Predictions of a model fitted to DFT for real and hypothetical materials:

* orthorhombic BaSrPdF6 (space group Aea2): ML-r²SCAN effective mass of a hole (m*h) 27.7 m_0
* triclinic Na2MnZnIr2F12 (space group P-1): ML-r²SCAN effective mass of a hole (m*h) 15.0 m_0
* monoclinic Y2TiO5 (space group C2/c): ML-r²SCAN effective mass of a hole (m*h) 3.3 m_0
* orthorhombic CrWO4 (space group Imm2): ML-r2SCAN+U+rVV10 effective mass of a hole (m*h) 1.85 m_0
* monoclinic Na3La2ScSe6 (space group C2/m): ML-r2SCAN+rVV10 effective mass of a hole (m*h) 1.04 m_0
* triclinic Zn2LaV3O11 (space group P-1): ML-r²SCAN effective mass of a hole (m*h) 5.5 m_0
* monoclinic KCu(SeO4)(OH) (space group P2_1/m): ML-r²SCAN effective mass of a hole (m*h) 12.2 m_0
* SrAl2Si3O10 (space group Cc): ML-r²SCAN effective mass of a hole (m*h) 12.8 m_0
* triclinic Ba7Ta3O15 (space group P1): ML-r²SCAN effective mass of a hole (m*h) 10.3 m_0
* tetragonal SBiO2F (space group I4mm): ML-r²SCAN effective mass of a hole (m*h) 1.14 m_0
* tetragonal BaSrTe2 (space group P4/mmm): ML-r2SCAN+rVV10 effective mass of a hole (m*h) 0.63 m_0
* monoclinic GaVO3 (space group P2_1/m): ML-r²SCAN effective mass of a hole (m*h) 7.0 m_0
* triclinic K5Na3Mo4O16 (space group P1): ML-r²SCAN effective mass of a hole (m*h) 28.0 m_0
* In3GaO6 (space group Pnma): ML-r²SCAN effective mass of a hole (m*h) 4.9 m_0
* monoclinic CsTiPbCl6 (space group C2/c): ML-r2SCAN+U+rVV10 effective mass of a hole (m*h) 11.8 m_0
* KCrMo2O8 (space group P-3m1): ML-r2SCAN+U effective mass of a hole (m*h) 4.4 m_0